Surrogate-model predictions

* film of Os(0001) on LiYF4(101): estimated r2SCAN+rVV10 (remark: this method failed a lab check: a work of adhesion's change between two substrates) work of separation 0.6 J/m²
* Fm-3m TiN(100)/Pm-3m VIr3(111): estimated r2SCAN+rVV10 work of separation 2.5 J/m²
* P2_1/c TaON(100)/Cmcm CaSO4(010): estimated r2SCAN+rVV10 work of separation 1 J/m²
* P6_3mc ZnO(0001)B/Pnma LaInO3(110): estimated r2SCAN+rVV10 work of separation 1.5 J/m²
* Pm-3n Mo3Ge(100)/Fm-3m Co(100): estimated r2SCAN+rVV10 work of separation 4.6 J/m²
* Fm-3m TbTe(100)/Pm-3m MgAg(100): estimated r2SCAN+rVV10 work of separation 1 J/m²
* film of CuAu(101) on baddeleyite-type HfO2(111): estimated r2SCAN+rVV10 (remark: this method failed a lab check: a work of adhesion's change between two substrates) work of separation 0.9 J/m²
* I4/mcm CuAl2(101)/P4_2/mnm TiO2(100): estimated r2SCAN+rVV10 (remark: this method failed a lab check: work of separation) work of separation 1.3 J/m²
* film of Li(110) on AlPO4(10−12): estimated r2SCAN+rVV10 (remark: this method failed a lab check: a work of adhesion's change between two substrates) work of separation 1.8 J/m²
* Fm-3m Rh2P(100)/Pm-3m RbGeI3(100): estimated r2SCAN+rVV10 (remark: this method failed a lab check: work of separation) work of separation 1.9 J/m²
* film of Na(110) on Si-terminated Mo3Si(110): estimated r2SCAN+rVV10 (remark: this method has passed no lab check, and failed one on pairs that react) work of separation 1.4 J/m²
* Fm-3m Au(111)/Pnnm RuP2(010): estimated r2SCAN+rVV10 (remark: this method failed a lab check: work of separation) work of separation 2.1 J/m²
* I4/mmm TaNi2(110)/P4/mbm Nb3B2(100): estimated r2SCAN+rVV10 work of separation 5 J/m²
* P2_13 PdGa(100)/I4/m Nb4N5(001): estimated r2SCAN+rVV10 work of separation 1.7 J/m²
* film of Sc(0001) on ZrSiO4(100): estimated r2SCAN+rVV10 (remark: this method failed a lab check: a work of adhesion's change between two substrates) work of separation 2 J/m²
* Fd-3m Si(111) on Pbcn AlTaO4(010): estimated r2SCAN+rVV10 work of separation 1.3 J/m²
* film of Zn(0001) on Zr-terminated ZrB2(0001): estimated r2SCAN+rVV10 (remark: this method has passed no lab check, and failed one on pairs that react) work of separation 3.2 J/m²
* Fm-3m Ir(111) on Fm-3m Ba2MgWO6(100): estimated r2SCAN+rVV10 (remark: this method failed a lab check: work of separation) work of separation 1.4 J/m²
* Pnma ZrGe(110)/I-42d CuGaSe2(110): estimated r2SCAN+rVV10 (remark: this method failed a lab check: work of separation) work of separation 1.3 J/m²
* Fm-3m Rh(100) on I4/mmm SrO2(001): estimated r2SCAN+rVV10 (remark: this method failed a lab check: work of separation) work of separation 2.4 J/m²
* Ir(111) on Ca-ended CaTiO3(010) (orthorhombic perovskite structure): estimated r2SCAN+rVV10 (remark: this method failed a lab check: a work of adhesion's change between two substrates) work of separation 1.2 J/m²
* I4/mmm In(001)/I-42d SiO2(001): estimated r2SCAN+rVV10 (remark: this method failed a lab check: work of separation) work of separation 1.5 J/m²
* I4/mcm Zr2Si(101)/P6_3/mmc WSe2(0001): estimated r2SCAN+rVV10 (remark: this method failed a lab check: work of separation) work of separation 0.9 J/m²
* Cmcm SrSn(111)/Pm-3m MgAu(110): estimated r2SCAN+rVV10 work of separation 1.3 J/m²
* P63/mmc Be(10-11) on I-42d CuInSe2(101): estimated r2SCAN+rVV10 (remark: this method failed a lab check: work of separation) work of separation 1.3 J/m²
* Fm-3m Pt(110)/Pnma Sb2Se3(101): estimated r2SCAN+rVV10 (remark: this method failed a lab check: work of separation) work of separation 2.3 J/m²
* Im-3m Li(110) on P63/mmc Ru(10-10): estimated r2SCAN+rVV10 work of separation 2.6 J/m²
* film of Ce(111) on MgTiO3(0001): estimated r2SCAN+rVV10 (remark: this method failed a lab check: a work of adhesion's change between two substrates) work of separation 1.7 J/m²
* I4/mmm NbGa3(101)/Fm-3m ScSe(100): estimated r2SCAN+rVV10 work of separation 1.4 J/m²
* Pm-3m HoTl(100) on P43212 ZnP2(001): estimated r2SCAN+rVV10 (remark: this method failed a lab check: work of separation) work of separation 2.2 J/m²
* Pnna BiTaO4(010) on R-3m RbErS2(10-14): estimated r2SCAN+rVV10 work of separation 0.5 J/m²
* P6_322 BaAl2O4(0001)/R-3 ZnTiO3(0001): estimated r2SCAN+rVV10 work of separation 2.4 J/m²